These calculated values have been blurred a little, so none is exact

ferroelectric orthorhombic HfO2, Si on Hf's site next to Sr on Hf's site / approximate HSE06 (remark: some electrons of Si_Hf–Sr_Hf(-4) may be the host's own) / binding energy (positive if they attract) (Si_Hf(-2) + Sr_Hf(-2) → Si_Hf–Sr_Hf(-4)): -0.26 eV
4H-SiC, P on Si's site next to interstitial C / approximate HSE06 / energy released by the reaction P_Si(+1) + C_i(-1) → P_Si–C_i(0): 1.54 eV
monoclinic ZrO2 [P21/c], nearest-neighbor pair of the O vacancy and substitutional C on the O sublattice / approximate HSE06 / binding energy associated with C_O(-2) + v_O(0) → C_O–v_O(-2): 0.47 eV
diamond cubic Si, Sb_Si substitutional defect next to substitutional As on the Si site / approximate HSE06 / binding energy (positive if they attract) (As_Si(+1) + Sb_Si(+1) → As_Si–Sb_Si(+2)): -0.86 eV